At the ML-r²SCAN+rVV10 with HSE06 band edges level, monolayer SnS on NiSi2(111) (remark: this method failed a lab check) shows an electron injection barrier of 1.02 eV.

According to ML-r²SCAN+rVV10, tetragonal Li₄HgBi₃ (P4/mmm, No. 123) has a predicted electronic band gap of 0.00 eV.